monoclinic Li$_5$Ni$_2$In$_5$O$_{12}$ (space group C2) by ML-r2SCAN+U -> modulus of elasticity in shear 69 GPa
trigonal LiMg$_2$SbP (space group P3m1) by ML-PBEsol + SOC -> room-temperature resistivity 36.1 μΩ-cm
Ga4GeAs2Te (space group I-42m) by ML-r2SCAN+rVV10 (remark: without LO-TO splitting) -> highest-frequency Γ mode without LO–TO splitting 287 cm^-1
SrZr2O5 (space group Cmcm) by ML-HSE06, on the structure from r2SCAN -> high-frequency dielectric constant (HSE06) 3.58
RbLi4NbO5 (space group P-1) by ML-HSE06 -> clamped-ion dielectric permittivity ε(∞) 3.14
amorphous In$_{0.12}$S$_{0.88}$ by ML-r2SCAN+rVV10 (remark: a learned potential made the glass) -> gravimetric density 2.64 g/cm^3
amorphous Ni75Ta21Co4 by ML-r2SCAN (remark: a learned potential made the glass; the modulus is about 15% above a fully relaxed glass's) -> Young's modulus E 144 GPa
monoclinic MgPdBr$_6$ (space group C2/c) by ML-r2SCAN+rVV10 -> effective mass of electrons 1.84 m0
arsenene monolayer contacted by Mo(100) by ML-r2SCAN+rVV10 with HSE06 band edges (remark: this method failed a lab check) -> Φ$_{Bn}$ 1.12 eV
Ti$_3$Al(20$\bar{2}$1)/Cu$_3$NbS$_4$(100), lattice match 4 by ML-r2SCAN+rVV10 with HSE06 band edges (remark: this method failed a lab check) -> Φ$_{Bn}$ 0.95 eV
bilayer AgAlP2Se6 by ML-r2SCAN+rVV10 (remark: this method failed a lab check) -> work of adhesion (W$_{ad}$) 0.257 J m⁻²
amorphous Ga$_{0.38}$Si$_{0.2}$Te$_{0.42}$ by ML-r2SCAN+D3 (remark: a learned potential made the glass) -> predicted electronic band gap ignoring tail states 1.40 eV